Estimates, from a fitted model

Columns: ML-estimated refraction index; ML-estimated band gap [eV]; ML-estimated mean atomic volume [Å³]
Pb$_{0.589}$Ca$_{0.2628}$Mg$_{0.0292}$Sr$_{0.119}$F$_{2}$ is 1.7 5.60 15.49
YAlTe$_{3}$ is 2.9 1.41 33.1
TmBr3 (R-3) is 1.9 5.07 33.5
Li$_{6}$MgS$_{4}$O$_{16}$ is 1.5 8.00 11.48
NdLa$_{2}$ClO$_{4}$ is 2.0 4.70 17.91
Sr$_{0.31}$Ca$_{0.38}$Mg$_{0.31}$I$_{1.5}$Cl$_{0.5}$ is 1.9 4.97 35.8
TbFeF$_{6}$ is 1.5 3.77 14.16
H10RhBr4O5 is 1.8 2.54 13.33